ML-r2SCAN+rVV10 predicts that bilayer SrLu2O4 (remark: this method failed a lab check) has a work of separation W_sep of 0.42 J/m².
ML-r2SCAN+rVV10 gives V2O (2L) (remark: this method failed a lab check) a work of separation W_sep of 0.46 J/m².
ML-r2SCAN+rVV10 gives Nb2CSe2 (2L) (remark: this method failed a lab check) a work of separation W_sep of 0.39 J/m².
ML-r2SCAN+rVV10 predicts that GaSe3 (2L) (remark: this method failed a lab check) has a work of separation W_sep of 0.29 J/m².
ML-r2SCAN+rVV10 gives bilayer Mn2NiSe4 (remark: this method failed a lab check) a work of separation W_sep of 0.47 J/m².
ML-r2SCAN+rVV10 gives La2GeBr2 (2L) (remark: this method failed a lab check) a work of separation W_sep of 0.20 J/m².
ML-r2SCAN+rVV10 predicts that AgInSi2Se6 (2L) (remark: this method failed a lab check) has a work of separation W_sep of 0.27 J/m².
ML-r2SCAN+rVV10 gives Sc2Te2O7F2 (2L) (remark: this method failed a lab check) a work of separation W_sep of 0.49 J/m².
ML-r2SCAN+rVV10 predicts that MnSb2F12 (2L) (remark: this method failed a lab check) has a work of separation W_sep of 0.28 J/m².
ML-r2SCAN+rVV10 predicts that bilayer Nb2S (remark: this method failed a lab check) has a work of separation W_sep of 0.55 J/m².
ML-r2SCAN+rVV10 predicts that TaNi2Te2 (2L) (remark: this method failed a lab check) has a work of separation W_sep of 0.37 J/m².
ML-r2SCAN+rVV10 gives LuAgP2Se6 (2L) (remark: this method failed a lab check) a work of separation W_sep of 0.26 J/m².
ML-r2SCAN+rVV10 gives bilayer SnTe2 (remark: this method failed a lab check) a work of separation W_sep of 0.32 J/m².
ML-r2SCAN+rVV10 gives bilayer VBr3 (remark: this method failed a lab check) a work of separation W_sep of 0.20 J/m².
ML-r2SCAN+rVV10 gives bilayer SiPSe (remark: this method failed a lab check) a work of separation W_sep of 0.25 J/m².
ML-r2SCAN+rVV10 gives bilayer MoCu2O4 (remark: this method failed a lab check) a work of separation W_sep of 0.38 J/m².